Estimates, from a fitted model

Columns: ML-estimated fusion temperature [kelvins]; ML-estimated room-temperature thermal conductivity [W/mK]; ML-estimated Youngs modulus [GPa]
CsYO2: 2000 2.41 123
OsHg2: 1100 16.7 101
Br4WO: 520 1.00 23.9
Rb1.92Cs0.08TeBr6: 970 0.456 18.5
Ni2Zn: 1300 49.8 179
HfS2O8: 1100 3.65 119
Nb2C: 2800 37.6 287
PN: 910 48.0 138
Cr3In3Sb3Pd11: 1200 8.7 101
CoSbPd: 1300 17.6 124
Mo5B3 [I4/mcm, tetragonal]: 2700 40.1 432
BeSiAs2: 1700 63 142
Sn2Ca: 1100 11.4 56
C2O: 550 12.3 19.0
EuCs3Cl6 [Fm-3m, cubic]: 990 0.89 17.3
HfTeRh2: 1900 13.5 150
H9AuC3: 310 2.22 14.4
Zr3HfO8: 2700 4.38 248
CrSe2: 1300 7.7 67
FeTb6CaO11: 2100 2.07 169
InTi2Na4Cs3S9: 1100 0.79 28.1
Mg9Rh8Gd26: 1100 1.27 55
CdSr2F6: 1500 2.15 84
PdBa: 1200 1.37 40.3